Note: every value here is a machine-learned estimate of the named method's result; none was calculated or measured. Some random noise has been added.

The short answer is that the surrogate HSE06 pair stabilization energy (energy saved by combining two neutral defects into a neutral complex) for an extra Au atom between lattice sites with substitutional As on the Be site as its nearest neighbour in BeO is 3.5 eV.
System: the Co_i defect captured by the P vacancy in InP (F-43m); functional: surrogate HSE06; binding energy (neutral pair relative to its separate neutral parts, positive if bound): 1.9 eV.
System: AlAs containing an interstitial H atom and an extra Fe atom between lattice sites as nearest neighbours; functional: surrogate HSE06; defect binding energy (pair and separate parts all uncharged, positive means bound): about 2.2 eV.
Our surrogate HSE06 estimate of the neutral-pair binding energy (positive when the pair is more stable than its separate neutral parts) for the nearest-neighbour pair of Cu at an interstitial site and Sb occupying one O site in SnO (P4/nmm) is 0.58 eV.
For Sn substituting for Si and a single Fe atom replacing Si side by side in 3C-SiC (remark: all defects neutral), the surrogate HSE06 binding energy is about 0.47 eV.
Surrogate HSE06 puts the pair stabilization energy (energy saved by combining two neutral defects into a neutral complex) for interstitial Cu paired with a single Hf interstitial at nearest-neighbour distance in 3C-SiC at 1.7 eV.
Surrogate HSE06 predicts the pair binding energy for the Pt interstitial and the Mn_W substitutional defect side by side in bulk 2H-WSe2 (remark: all defects neutral) to be 1.66 eV.
For reference, the surrogate HSE06 pairwise binding energy for the first-neighbour pair formed by Ca substituting for Mo and a single S vacancy in bulk 2H-MoS2 (remark: all defects neutral) is 2.28 eV.
The pair binding energy (neutral charge states, negative if unbound) for Cl substituting for O directly beside the In_Ti substitutional defect in anatase TiO2, according to surrogate HSE06, is 4.1 eV.
